Estimates for ideal, clean interfaces

## AuZn (111) [Pm-3m] on a NiSb (10-11) [P6_3/mmc] substrate
estimated r²SCAN+rVV10 results
work of separation: 2.37 J/m^2

## Pnma Ni2Ge(001) on P63/mmc Hf(10-10)
estimated r²SCAN+rVV10 results
work of separation: 4.64 J/m^2

## Sn (100) [I4_1/amd] on a PrHg (110) [Pm-3m] substrate
estimated r²SCAN+rVV10 results
work of separation: 1.62 J/m^2

## LiC (101) [Immm] on a Rb2PtC2 (10-10) [P-3m1] substrate
estimated r²SCAN+rVV10 results
work of separation: 0.32 J/m^2

## Na (110) [Im-3m] on a WTe2 (001) [Pmn2_1] substrate
estimated r²SCAN+rVV10 results
work of separation: 0.74 J/m^2

## Cu (001)–Ga-terminated Ti2GaC (0001) interface
estimated r²SCAN+rVV10 results
remark: this method has passed no lab check, and failed one on pairs that react
work of separation: 3.19 J/m^2

## P42/mnm V8N(110) on Fm-3m NdSe(100)
estimated r²SCAN+rVV10 results
work of separation: 2.45 J/m^2

## PtCoO2 (11-20) [R-3m] on a SrMg2Bi2 (10-11) [P-3m1] substrate
estimated r²SCAN+rVV10 results
remark: this method failed a lab check: work of separation
work of separation: 1.8 J/m^2

## Ru5Si3 (100) [Pbam] on an YSi2 (103) [I4_1/amd] substrate
estimated r²SCAN+rVV10 results
work of separation: 4.09 J/m^2

## Au (001)–MoO2 (100) interface
estimated r²SCAN+rVV10 results
remark: this method has passed no lab check, and failed one on pairs that react
work of separation: 1.15 J/m^2

## Nb (111) [Im-3m] on a ThTe (100) [Pm-3m] substrate
estimated r²SCAN+rVV10 results
work of separation: 3.58 J/m^2

## Cmm2 V2MoO8(010) on P63/mmc BaAgP(11-20)
estimated r²SCAN+rVV10 results
work of separation: 1.46 J/m^2

## Fd-3m ScNi2(111) on P63/mmc Mg(10-10)
estimated r²SCAN+rVV10 results
work of separation: 2.73 J/m^2

## R32 Ni3S2(10-11) on Fd-3m HfW2(100)
estimated r²SCAN+rVV10 results
work of separation: 3.66 J/m^2

## Ni3P (110) [I-4] on a ScNiSb (100) [F-43m] substrate
estimated r²SCAN+rVV10 results
remark: this method failed a lab check: work of separation
work of separation: 2.43 J/m^2

## TiTc (100) [Pm-3m] on a CaCrO4 (110) [I4_1/amd] substrate
estimated r²SCAN+rVV10 results
remark: this method failed a lab check: work of separation
work of separation: 2.31 J/m^2